Within ML-HSE06+SOC, the junction between In0.4375Al0.5625As0.0625P0.4375Sb0.5 and Al0.9375Ga0.0625As0.0625Sb0.9375, pseudomorphic on InP(001) (remark: this method failed a lab check) is found to have an electron barrier from the first layer into the second of -0.04 eV. Within ML-r2SCAN meta-GGA, a film of ScB2 on GaN(10-10) is found to have an interface energy of 1.10 J/m². Li2Zr3Zn8Cu5Sn2 in R3, #146 was studied in ML-r2SCAN meta-GGA, where its formation energy equals -0.24 eV per atom. Ga-doped Cu at 650 K was studied in ML-r2SCAN meta-GGA, where its free energy of segregation to grain boundaries equals -0.23 eV. Hf2Rh6Ru in Fm-3m, #225 was studied in ML-r2SCAN meta-GGA, where its shear modulus equals 127 GPa. An Au_{Y} center in CaYCuTeSe2 in Cmcm, #63 was studied in ML-HSE06 hybrid DFT (remark: further charges may be stable), where its transition level above valence band (0/-1) equals 0.09 eV. Within ML-r2SCAN meta-GGA, the a-ZrO2–NiSi3 interface (remark: a learned potential made the glass) is found to have a unrelaxed work of separation of 1.87 J/m². Within ML-r2SCAN with HSE06's shift, non-crystalline Zr0.46Ca0.43Mg0.11O1.46 (remark: a learned potential made the glass; this method failed a lab check) is found to have an estimated Tauc gap of 5.28 eV. Within ML-r2SCAN+rVV10 with HSE06 band edges, Ge on Te's site in Cu2GeTe3 in Cc (remark: further charges may be stable) is found to have a transition level above valence band (0/-1) of 0.05 eV. Within ML-vdW-DF-cx, Na3RuC2 in R-3m is found to have an estimated band gap of 0.00 eV. A (100) slab of AlAsS4 in I-4, #82 (from the bulk band edges) was studied in ML-r2SCAN meta-GGA, where its ionization energy equals 6.84 eV. a film of Pd5B2 on diamond(001) was studied in ML-r2SCAN meta-GGA, where its interface energy equals 4.23 J/m². Within ML-r2SCAN with HSE06 band edges, an Al_{Be} center in SrBe2Si2O7 in Pmn21, #31 (in the growth that favours it most) (remark: further charges may be stable) is found to have a formation energy with Fermi level in mid gap of -0.11 eV. Fr3Rb3Se8 in Ibam was studied in ML-r2SCAN+D4, where its formation energy equals -1.02 eV per atom. FrAsS3 in Immm, #71 was studied in ML-HSE06 hybrid DFT, where its estimated band gap equals 2.46 eV. Within ML-r2SCAN+rVV10 with HSE06 band edges, an Al_{Zn} center in ZnInSiAs3 in Cm, #8 (remark: further charges may be stable) is found to have a transition level above valence band (+1/0) of 0.84 eV.